Surrogate-model predictions

We ran ML-estimated HSE06 on the B_W–Cl_S center in tungstenite (WS2) [P63/mmc] and found that its E_bind (neutral defects, energy cost of separating the pair) is 2.14 eV.
We ran ML-estimated HSE06 on the F_O–Cu_i center in monoclinic HfO2 [P21/c] and found that its E_bind (F_O⁻¹ + Cu_i⁻¹ → (F_O–Cu_i)⁻², energy cost of separating the pair) is 1.06 eV.
We ran ML-predicted HSE06 on the Cl_C–N_C center in C [Fd-3m] and found that its E_bind (Cl_C⁰ + N_C⁻¹ → (Cl_C–N_C)⁻¹, energy cost of separating the pair) is 4.03 eV.
We ran ML-HSE06 on the Ge_Zr–Zn_Zr center in monoclinic ZrO2 [P21/c] and found that its E_bind (Ge_Zr⁻² + Zn_Zr⁻² → (Ge_Zr–Zn_Zr)⁻⁴, energy cost of separating the pair) is -0.3 eV.
We ran ML-predicted HSE06 on I on P's site next to Se on P's site in zinc-blende InP [F-43m] and found that its E_bind (I_P⁰ + Se_P⁺¹ → (I_P–Se_P)⁺¹, energy cost of separating the pair) is -0.02 eV.
When the Zr_In–Li_i center in cubic In2O3 is calculated with ML-HSE06, the E_bind (neutral defects, energy cost of separating the pair) is -0.35 eV.
When the B_Hf–C_O center in ZrHfO4 [Pc] (modeled as an ordered alloy) is calculated with estimated HSE06, the E_bind (B_Hf⁻¹ + C_O⁺² → (B_Hf–C_O)⁺¹, energy cost of separating the pair) is 3.26 eV.
We ran ML-estimated HSE06 on the S_As–Sr_B center in cubic BAs and found that its E_bind (S_As⁺¹ + Sr_B⁻¹ → (S_As–Sr_B)⁰, energy cost of separating the pair) is 1.6 eV.
We ran surrogate HSE06 on the V_N–F_i center in wurtzite GaN and found that its E_bind (V_N⁺¹ + F_i⁺¹ → (V_N–F_i)⁺², energy cost of separating the pair) is 2.65 eV.
When the O_La–Sc_La center in hexagonal La2O3 [P-3m1] is calculated with ML-HSE06, the E_bind (neutral defects, energy cost of separating the pair) is 0.51 eV.
We ran ML-estimated HSE06 on the Al_Sn–La_Sn center in α-SnO and found that its E_bind (p-type limit, EF = Ev, energy cost of separating the pair) is 0.01 eV.
When La on Mg's site next to interstitial Be in MgO [Fm-3m] is calculated with ML-HSE06, the E_bind (EF = Ev + Eg/2, energy cost of separating the pair) is -0.88 eV.
When Mg on Ga's site next to Ni on Ga's site in zinc-blende GaSb [F-43m] is calculated with estimated HSE06, the E_bind (Mg_Ga⁻¹ + Ni_Ga⁻¹ + h⁺ → (Mg_Ga–Ni_Ga)⁻¹, energy cost of separating the pair) is -0.03 eV.
When the I_O–Mg_Ga center in monoclinic Ga2O3 is calculated with ML-predicted HSE06, the E_bind (Fermi level at the host's own trapped hole's level, energy cost of separating the pair) is 2.15 eV.
When the B_Ge–P_O center in tetragonal GeO2 is calculated with ML-estimated HSE06, the E_bind (B_Ge⁻¹ + P_O⁻¹ → (B_Ge–P_O)⁻², energy cost of separating the pair) is 0.18 eV.
We ran surrogate HSE06 on Ag on Si's site next to S on Si's site in diamond cubic Si [Fd-3m] and found that its E_bind (neutral defects, energy cost of separating the pair) is 2.43 eV.